formula & method & γ$_{int}$ [J/m2] \\
\hline
YZn/InP (110) interface & ML-r²SCAN & -1.56 \\
Hf$_3$Rh$_5$/Si (100) interface, with segregated La & ML-r²SCAN & 0.00 \\
Ni$_2$P/InGaP$_2$ (001) interface & ML-r²SCAN & 0.83 \\
ZrNi3 on InAlAs2(001) & ML-r²SCAN & 0.77 \\
Hf3Rh5 on 3C-SiC(001) & ML-r²SCAN & 1.47 \\
Sc$_2$Sb/Si (111) interface & ML-r²SCAN & 0.22 \\
ZrGe$_2$/GaSb (110) interface & ML-r²SCAN & 0.73 \\
PdSb/AlGaSb$_2$ (001) interface & ML-r²SCAN & 0.48 \\
Ti$_3$Sb/AlGaN$_2$ (0001) interface & ML-r²SCAN & -1.06 \\
Ti2Pd3 on CdZnTe2(001) & ML-r²SCAN & 0.52 \\
Hf$_3$Rh$_5$/BAs (110) interface & ML-r²SCAN & 1.15 \\
CuAl$_2$/AlGaAs$_2$ (001) interface & ML-r²SCAN & 0.88 \\
Y$_2$Au/F-terminated diamond (110) interface & ML-r²SCAN & -5.17 \\
MgIn/AlGaAs$_2$ (110) interface & ML-r²SCAN & 0.28 \\
Pt$_3$Sn/In$_2$AsP (110) interface & ML-r²SCAN & 0.16 \\
ZrIr$_3$/Si (100) interface & ML-r²SCAN & -0.20 \\
NbCrN/Cd$_2$SeTe (001) interface & ML-r²SCAN & 0.04 \\
Nb$_3$Sn/Ge (110) interface & ML-r²SCAN & 0.52 \\
YB$_{12}$/In$_2$AsP (001) interface & ML-r²SCAN & 1.44 \\
NbCrN on AlN(0001) & ML-r²SCAN & 0.72 \\
V on Ge(111) & ML-r²SCAN & 0.20 \\
Rh2Si on ZnO(000-1) & ML-r²SCAN & 0.89 \\
PtSn2 on Si(110) & ML-r²SCAN & 0.62 \\
Ti$_3$Ga/Ga$_2$AsSb (110) interface & ML-r²SCAN & 0.37 \\